Estimates, from a fitted model

For each compound: ML-estimated a-axis lattice constant [Å]; ML-estimated Debye temperature θ_D [K]; ML-estimated formation enthalpy [eV per atom]; ML-estimated shear modulus G [GPa]
Ta<sub>0.5</sub>Nb<sub>2.5</sub>Pb<sub>0.9</sub> (Pm-3n): 5.650 210 -0.09 44.8
KZnTe<sub>2</sub> (I-4m2): 6.154 160 -0.76 10.3
CuBi<sub>0.92</sub>Ca<sub>0.08</sub>TeO (P4/nmm): 4.050 190 -0.70 21.0
PbMo<sub>0.4</sub>W<sub>0.6</sub>O<sub>4</sub> (I4<sub>1</sub>/a): 5.502 230 -1.88 25.1
Sr<sub>3</sub>SbTm<sub>3</sub>Si<sub>2</sub>O<sub>14</sub> (P321): 8.70 420 -3.34 52
GaN<sub>3</sub> (I-4): 7.74 390 0.30 28.1
KLi<sub>2</sub>RhF<sub>6</sub> (Fm-3m): 7.37 380 -2.65 24.6
Zn0.36Cr2Cu0.64Se4 (Fd-3m): 11.05 260 -0.67 31.3
Nb<sub>1.5</sub>Ru<sub>0.5</sub> (P4/mmm): 4.059 380 -0.22 83
HfReGa (P-62m): 6.124 300 -0.51 93
Cs2K4Co2O5 (P42/mnm): 7.36 220 -1.44 12.0
Ba<sub>0.68</sub>Ca<sub>0.32</sub>TiO<sub>3</sub> (P4mm): 3.976 460 -3.45 79
Rb<sub>2</sub>NaFe<sub>0.99</sub>Ce<sub>0.01</sub>F<sub>6</sub> (Fm-3m): 8.64 340 -2.94 24.8
zircon-type ErAsO<sub>4</sub>: 7.02 440 -2.72 62
CdY<sub>3</sub>N (Pm-3m): 4.718 370 -1.01 66
Li<sub>9</sub>Ga<sub>3</sub>P<sub>8</sub>S<sub>29</sub> (P-3c1): 8.88 290 -0.81 14.1
AlC (Pm-3m): 3.062 830 -0.07 113
cubic Cs2NaSc0.98Mn0.02F6 (Fm-3m, cubic): 9.36 290 -3.59 22.1
Sr5Re3BrO15 (P63cm): 8.58 290 -2.52 29.1
CaHF (P4/nmm): 4.013 520 -2.45 38.0
EuSn5 (P-421m): 5.421 180 -0.37 19.1
Sc0.75Y0.25Fe2 (P63/mmc): 6.248 400 -0.22 55
MnPb2O3F (P4/nmm): 5.361 220 -1.75 26.7
Zn0.8Cd0.2CN2 (I-42d): 9.83 340 -0.11 23.2